Fd-3m ZnRh2O4(110) on Pmc21 AlGaN2(010) [wurtzite (10-10)] by ML-r2SCAN+rVV10 => shortest nearest-neighbour distance across the interface 1.86 Å